* Bi2 O21 S6 (P-1, triclinic), point defect F_O, growth conditions giving the lowest defect formation energy: ML-r²SCAN+rVV10 with HSE06 band edges (remark: further charges may be stable) formation energy (charge +1, Fermi level at VBM) -1.94 eV
* CuSbS2 (copper antimony disulphide) (Pnma, orthorhombic), point defect Co_Cu, growth conditions giving the lowest defect formation energy: ML-r²SCAN+rVV10 with HSE06 band edges (remark: further charges may be stable) formation energy (charge +1, Fermi level at VBM) -0.10 eV
* Lu3ScO6 (Ia-3), interstitial Sc, in the growth that favours it most: ML-r²SCAN with HSE06 band edges (remark: further charges may be stable) formation energy (charge +1, Fermi level at VBM) -1.12 eV
* chalcopyrite magnesium germanium diphosphide, point defect P_Ge, growth conditions giving the lowest defect formation energy: ML-r²SCAN with HSE06 band edges (remark: further charges may be stable) formation energy (charge +1, Fermi level at VBM) -0.19 eV
* Ge7B25 (P1), Sb on Ge's site, in the growth that favours it most: ML-r²SCAN with HSE06 band edges (remark: further charges may be stable) formation energy (charge +1, Fermi level at VBM) 0.02 eV
* GaNbO4 (C2/m), Y on Nb's site, in the growth that favours it most: ML-r²SCAN with HSE06 band edges (remark: further charges may be stable) formation energy (charge +1, Fermi level at VBM) 2.84 eV
* ZnO (zinc monoxide) (F-43m, cubic), point defect Al_Zn, growth conditions giving the lowest defect formation energy: ML-r²SCAN with HSE06 band edges (remark: further charges may be stable) formation energy (charge +1, Fermi level at VBM) -2.30 eV
* P4 Sr3 (Fdd2, orthorhombic), point defect S_P, growth conditions giving the lowest defect formation energy: ML-r²SCAN+rVV10 with HSE06 band edges (remark: further charges may be stable) formation energy (charge +1, Fermi level at VBM) 0.64 eV